# Approximate values from a learned model for known or invented materials (not simulated directly)

compound	space group	system	theory	remark	result
amorphous Ni72Al28 oxynitride with 51% N	-	-	ML-r²SCAN with HSE06's shift	a learned potential made the glass; this method failed a lab check	predicted optical band gap E$_{g}$ from the Tauc plot 2.98 eV
LiAlO$_{2}$(100) (γ-LiAlO2 structure)–Al$_{3}$Sc(111) interface	-	-	ML-r²SCAN+rVV10	this method failed a lab check	interfacial cleavage energy 0.53 J m-2
Al$_{3}$Ru$_{4}$B$_{2}$(110)	P4/mmm	-	ML-r2SCAN meta-GGA	-	surface formation energy 2.31 J m-2
C$_{12}$H$_{6}$N$_{4}$O$_{2}$S	P-1	-	ML-r²SCAN+rVV10	-	hole eff. mass 5.2 mₑ
ZnGdLi$_{13}$Si$_{4}$B$_{4}$	Cmmm	-	ML-r2SCAN meta-GGA	-	ρ(300 K) 32.9 μΩ·cm
A15 wolfram	-	dilute Zr dopant	ML-r2SCAN meta-GGA	-	ΔH$_{sol}$ (elemental solute reference) 0.54 eV
Sn$_{3}$Na$_{2}$O$_{6}$(10-1)	C2/m	-	ML-r²SCAN+U+rVV10	-	ionization potential (IP) 4.87 eV
EuLi$_{2}$GeS$_{4}$(110)	I-42m	from the bulk band edges	ML-r2SCAN meta-GGA	-	ionization potential (IP) 3.45 eV
AgMgIrF6	C2/c	-	ML-r2SCAN meta-GGA	-	shear elastic modulus 14.4 GPa
monolayer ZrS3 on Pb(100)	-	-	ML-r²SCAN+rVV10 with HSE06 band edges	this method failed a lab check	n-type Schottky barrier height 0.08 eV
Sr$_{3}$V$_{2}$O$_{8}$(01-12) (R-3m) with a CuBr(110) (F-43m) overlayer	-	-	ML-r²SCAN+rVV10 with HSE06 band edges	-	valence-band edge of CuBr above that of Sr$_{3}$V$_{2}$O$_{8}$ 2.83 eV
HgNaCsSe$_{2}$	Cmme	-	ML-HSE06 hybrid DFT	-	predicted energy band gap 2.89 eV
C$_{8}$H$_{11}$As$_{3}$O$_{3}$S	P-1	-	ML-HSE06 hybrid DFT	-	predicted energy band gap 3.84 eV
ZnO	P63mc	(11-22) surface	ML-r2SCAN meta-GGA	-	ionization potential (IP) 5.73 eV
β-Ga$_{2}$O$_{3}$/β-Al$_{1.5}$Ga$_{0.5}$O$_{3}$ heterojunction, pseudomorphic on β-Ga$_{2}$O$_{3}$(010)	-	-	an ML model of a dielectric-dependent hybrid+SOC	this method failed a lab check	conduction-band edge of β-Al$_{1.5}$Ga$_{0.5}$O$_{3}$ above that of β-Ga$_{2}$O$_{3}$ 1.46 eV
monolayer MoSi2N4 on Pb(110)	-	-	ML-r²SCAN+rVV10	-	unrelaxed work of adhesion 0.29 J m-2
PdBa$_{3}$Te$_{2}$O$_{9}$(0001)	P-3m1	-	ML-r2SCAN meta-GGA	-	workfunction 3.59 eV
tetragonal dizinc titanate	-	Sb$_\text{Zn}$ defect	ML-HSE06 hybrid DFT	further charges may be stable	donor level (+/0) above E$_{v}$ 3.69 eV
SnCo$_{4}$Fe$_{2}$Mg$_{2}$O$_{14}$	Fmm2	-	ML-r²SCAN+U	-	electron band mass 3.5 mₑ
Al$_{3}$Pd$_{2}$RhZr$_{3}$	P-62m	-	ML-r2SCAN meta-GGA	-	heat of formation -0.84 eV atom⁻¹
amorphous Ge$_{12}$S$_{23}$Se$_{42}$Ta$_{23}$	-	-	ML-HSE06 hybrid DFT	a learned potential made the glass	predicted electronic gap not counting tail states 2.27 eV
ScCaC$_{4}$S$_{4}$N$_{4}$	C2/c	-	ML-r2SCAN meta-GGA	-	high-frequency relative permittivity 3.85
BaCuBO$_{3}$F	P-6	Cl$_\text{O}$ defect	ML-r²SCAN with HSE06 band edges	further charges may be stable	donor level (+/0) above E$_{v}$ 2.64 eV
C$_{19}$H$_{16}$ClNO$_{3}$	P2$_{1}$	-	ML-r²SCAN+rVV10	-	electron band mass 8.6 mₑ
TaHf$_{2}$C$_{3}$(001)	Immm	-	ML-r2SCAN meta-GGA	-	workfunction 3.42 eV
UMn$_{2}$Na$_{3}$S$_{6}$(20-1)	C2/c	from the bulk band edges	ML-r2SCAN meta-GGA	-	ionization potential (IP) 4.54 eV
Si(100) (Fd-3m) with a HfSe$_{3}$(001) (P2$_{1}$/m) overlayer, coincidence cell 2	-	-	ML-r²SCAN+rVV10 with HSE06 band edges	-	valence-band edge of HfSe$_{3}$ above that of Si -0.04 eV
triclinic Tl<sub>2</sub>ZnSnCl<sub>6</sub>	P1	(1-12) facet	ML-r2SCAN meta-GGA	-	ionization potential (IP) 6.40 eV
In$_{0.75}$Ga$_{0.25}$As/GaAs$_{0.3125}$Sb$_{0.6875}$ heterojunction, pseudomorphic on In$_{0.0625}$Al$_{0.9375}$As(001)	-	-	ML-HSE06+SOC	this method failed a lab check	conduction-band edge of GaAs$_{0.3125}$Sb$_{0.6875}$ above that of In$_{0.75}$Ga$_{0.25}$As 0.76 eV
Ir$_{2}$Co$_{3}$NaO$_{6}$	C2/m	-	ML-r2SCAN meta-GGA	-	heat of formation -0.99 eV atom⁻¹
Y$_{6}$P$_{3}$TeS$_{2}$	C2/m	-	ML-r2SCAN meta-GGA	-	heat of formation -2.02 eV atom⁻¹
6H-SiC(0001) contacted by YGa$_{2}$	-	-	ML-r2SCAN meta-GGA	-	specific interface energy γ$_{i}$ 1.73 J m-2